Surrogate-model predictions for known or invented materials (not first-principles results)

[an ML model of a dielectric-dependent hybrid with spin–orbit coupling] SrSnxHf1−xSe3 (x = 0.75)/BaxSr1−xZrO3 (x = 0.5), (001) orientation, at the in-plane lattice constant of LaGaO3 (remark: this method failed a lab check): electron barrier from SrSn0.75Hf0.25Se3 into Ba0.5Sr0.5ZrO3 = 1.12 eV
[an ML model of a dielectric-dependent hybrid with spin–orbit coupling] β-Al0.5In0.25Ga1.25O3/β-AlGaO3, (010) orientation, at the in-plane lattice constant of β-Al0.5Ga1.5O3 (remark: this method failed a lab check): electron barrier from β-Al0.5In0.25Ga1.25O3 into β-AlGaO3 = 0.92 eV
[an ML model of a dielectric-dependent hybrid with spin–orbit coupling] β-AlxIn1−xGaO3 (x = 0.75)/β-(AlxGa1−x)2O3 (x = 0.625), (−201) orientation, at the in-plane lattice constant of β-Ga2O3 (remark: this method failed a lab check): electron barrier from β-Al0.75In0.25GaO3 into β-Al1.25Ga0.75O3 = 0.49 eV
[an ML model of a dielectric-dependent hybrid with spin–orbit coupling] BaHfxTi1−xO3 (x = 0.75)/KTaxNb1−xO3 (x = 0.25), (001) orientation, at the in-plane lattice constant of Ca0.5Pb0.5Sn0.5Ti0.5O3 (remark: this method failed a lab check): electron barrier from BaHf0.75Ti0.25O3 into KTa0.25Nb0.75O3 = -1.27 eV
[an ML model of a dielectric-dependent hybrid with spin–orbit coupling] β-Al0.25In0.25Ga1.5O3/β-Al0.75Ga1.25O3 on β-Al1.5In0.25Ga0.25O3(010) (remark: this method failed a lab check): electron barrier from β-Al0.25In0.25Ga1.5O3 into β-Al0.75Ga1.25O3 = 0.86 eV
[an ML model of a dielectric-dependent hybrid with spin–orbit coupling] PbHfxSn1−xO3 (x = 0.25)/LaScO3, (001) orientation, at the in-plane lattice constant of LaScO3 (remark: this method failed a lab check): electron barrier from PbHf0.25Sn0.75O3 into LaScO3 = 2.17 eV
[an ML model of a dielectric-dependent hybrid with spin–orbit coupling] SrTi0.75Ge0.25O3/BaSnO3 on K0.5Ag0.5TaO3(001) (remark: this method failed a lab check): electron barrier from SrTi0.75Ge0.25O3 into BaSnO3 = -0.69 eV
[an ML model of a dielectric-dependent hybrid with spin–orbit coupling] β-Al0.5In0.25Ga1.25O3/β-Al0.5Ga1.5O3 on β-Al0.75Ga1.25O3(001) (remark: this method failed a lab check): electron barrier from β-Al0.5In0.25Ga1.25O3 into β-Al0.5Ga1.5O3 = 0.26 eV
[an ML model of a dielectric-dependent hybrid with spin–orbit coupling] LaScO3/SrSnO3, (001) orientation, at the in-plane lattice constant of Ba0.5Pb0.5ZrO3 (remark: this method failed a lab check): electron barrier from LaScO3 into SrSnO3 = -2.72 eV
[an ML model of a dielectric-dependent hybrid with spin–orbit coupling] AgTaO3/BaxCa1−xTiO3 (x = 0.5), (001) orientation, at the in-plane lattice constant of SrTiO3 (remark: this method failed a lab check): electron barrier from AgTaO3 into Ba0.5Ca0.5TiO3 = -0.22 eV
[an ML model of a dielectric-dependent hybrid with spin–orbit coupling] SrxCa1−xSnO3 (x = 0.5)/PbSnO3, (001) orientation, at the in-plane lattice constant of PbSnO3 (remark: this method failed a lab check): electron barrier from Sr0.5Ca0.5SnO3 into PbSnO3 = -0.10 eV
[an ML model of a dielectric-dependent hybrid with spin–orbit coupling] K0.5Ag0.5TaO3/LaScO3 on GdScO3(001) (remark: this method failed a lab check): electron barrier from K0.5Ag0.5TaO3 into LaScO3 = 2.49 eV
[an ML model of a dielectric-dependent hybrid with spin–orbit coupling] BaSnO3/PbHfO3, (001) orientation, at the in-plane lattice constant of KTaO3 (remark: this method failed a lab check): electron barrier from BaSnO3 into PbHfO3 = 0.71 eV
[an ML model of a dielectric-dependent hybrid with spin–orbit coupling] β-AlGaO3/β-AlxIn1−xGaO3 (x = 0.75), (010) orientation, at the in-plane lattice constant of β-In0.25Ga1.75O3 (remark: this method failed a lab check): electron barrier from β-AlGaO3 into β-Al0.75In0.25GaO3 = -0.50 eV
[an ML model of a dielectric-dependent hybrid with spin–orbit coupling] KNbxSb1−xO3 (x = 0.5)/BaxSr1−xTiO3 (x = 0.5), (001) orientation, at the in-plane lattice constant of BiScO3 (remark: this method failed a lab check): electron barrier from KNb0.5Sb0.5O3 into Ba0.5Sr0.5TiO3 = -0.60 eV
[an ML model of a dielectric-dependent hybrid with spin–orbit coupling] CaSn0.5Ge0.5O3/Ba0.5Pb0.5SnO3 on NaNbO3(001) (remark: this method failed a lab check): electron barrier from CaSn0.5Ge0.5O3 into Ba0.5Pb0.5SnO3 = -0.76 eV
[an ML model of a dielectric-dependent hybrid with spin–orbit coupling] BaxPb1−xZrO3 (x = 0.5)/LaxBi1−xInO3 (x = 0.5), (001) orientation, at the in-plane lattice constant of BaZrO3 (remark: this method failed a lab check): electron barrier from Ba0.5Pb0.5ZrO3 into La0.5Bi0.5InO3 = -0.33 eV
[an ML model of a dielectric-dependent hybrid with spin–orbit coupling] β-Al0.5In0.25Ga1.25O3/β-AlxIn1−xGaO3 (x = 0.75), (010) orientation, at the in-plane lattice constant of β-Al0.5In0.5GaO3 (remark: this method failed a lab check): electron barrier from β-Al0.5In0.25Ga1.25O3 into β-Al0.75In0.25GaO3 = 0.27 eV
[an ML model of a dielectric-dependent hybrid with spin–orbit coupling] La0.5Bi0.5Al0.75Sc0.25O3/SrTixGe1−xO3 (x = 0.75), (001) orientation, at the in-plane lattice constant of La0.5Y0.5Ga0.25Sc0.75O3 (remark: this method failed a lab check): electron barrier from La0.5Bi0.5Al0.75Sc0.25O3 into SrTi0.75Ge0.25O3 = -0.71 eV
[an ML model of a dielectric-dependent hybrid with spin–orbit coupling] β-AlGaO3/β-Al1.5In0.25Ga0.25O3, (010) orientation, at the in-plane lattice constant of β-Al0.75Ga1.25O3 (remark: this method failed a lab check): electron barrier from β-AlGaO3 into β-Al1.5In0.25Ga0.25O3 = -0.18 eV
[an ML model of a dielectric-dependent hybrid with spin–orbit coupling] β-AlGaO3/β-(AlxIn1−x)2O3 (x = 0.75), (010) orientation, at the in-plane lattice constant of β-AlIn0.25Ga0.75O3 (remark: this method failed a lab check): electron barrier from β-AlGaO3 into β-Al1.5In0.5O3 = -0.33 eV
[an ML model of a dielectric-dependent hybrid with spin–orbit coupling] BaTiO3/SrHfxSn1−xO3 (x = 0.5), (001) orientation, at the in-plane lattice constant of AgNbO3 (remark: this method failed a lab check): electron barrier from BaTiO3 into SrHf0.5Sn0.5O3 = 2.81 eV
[an ML model of a dielectric-dependent hybrid with spin–orbit coupling] La0.5Bi0.5Al0.5Sc0.5O3/YScO3 on K0.5Na0.5NbO3(001) (remark: this method failed a lab check): electron barrier from La0.5Bi0.5Al0.5Sc0.5O3 into YScO3 = 2.27 eV
[an ML model of a dielectric-dependent hybrid with spin–orbit coupling] PbTiO3/Ba0.5Sr0.5TiO3 on Sr0.5Ca0.5Zr0.75Ti0.25O3(001) (remark: this method failed a lab check): electron barrier from PbTiO3 into Ba0.5Sr0.5TiO3 = 0.08 eV
[an ML model of a dielectric-dependent hybrid with spin–orbit coupling] SrZrxGe1−xO3 (x = 0.75)/LaxY1−xScO3 (x = 0.5), (001) orientation, at the in-plane lattice constant of PbTiO3 (remark: this method failed a lab check): electron barrier from SrZr0.75Ge0.25O3 into La0.5Y0.5ScO3 = 0.71 eV
[an ML model of a dielectric-dependent hybrid with spin–orbit coupling] β-Ga2O3/β-Al1.25In0.5Ga0.25O3, (010) orientation, at the in-plane lattice constant of β-Al0.5In0.5GaO3 (remark: this method failed a lab check): electron barrier from β-Ga2O3 into β-Al1.25In0.5Ga0.25O3 = 0.48 eV
[an ML model of a dielectric-dependent hybrid with spin–orbit coupling] BaxSr1−xHfO3 (x = 0.5)/LaAlxIn1−xO3 (x = 0.25), (001) orientation, at the in-plane lattice constant of SrTiO3 (remark: this method failed a lab check): electron barrier from Ba0.5Sr0.5HfO3 into LaAl0.25In0.75O3 = 0.08 eV
[an ML model of a dielectric-dependent hybrid with spin–orbit coupling] KNbO3/LaAlO3, (001) orientation, at the in-plane lattice constant of NdGaO3 (remark: this method failed a lab check): electron barrier from KNbO3 into LaAlO3 = 2.59 eV
[an ML model of a dielectric-dependent hybrid with spin–orbit coupling] PbZrxTi1−xO3 (x = 0.25)/KxNa1−xSbO3 (x = 0.5), (001) orientation, at the in-plane lattice constant of Sr0.5Pb0.5TiO3 (remark: this method failed a lab check): electron barrier from PbZr0.25Ti0.75O3 into K0.5Na0.5SbO3 = -1.82 eV
[an ML model of a dielectric-dependent hybrid with spin–orbit coupling] CaZrxTi1−xO3 (x = 0.25)/Ca0.5Pb0.5Hf0.5Ge0.5O3, (001) orientation, at the in-plane lattice constant of LaAlO3 (remark: this method failed a lab check): electron barrier from CaZr0.25Ti0.75O3 into Ca0.5Pb0.5Hf0.5Ge0.5O3 = 1.50 eV
[an ML model of a dielectric-dependent hybrid with spin–orbit coupling] KTa0.25Nb0.75O3/SrSnO3 on SrTiO3(001) (remark: this method failed a lab check): electron barrier from KTa0.25Nb0.75O3 into SrSnO3 = 1.07 eV
[an ML model of a dielectric-dependent hybrid with spin–orbit coupling] BaxPb1−xSnO3 (x = 0.5)/LaScxLu1−xO3 (x = 0.75), (001) orientation, at the in-plane lattice constant of SrTiO3 (remark: this method failed a lab check): electron barrier from Ba0.5Pb0.5SnO3 into LaSc0.75Lu0.25O3 = 3.16 eV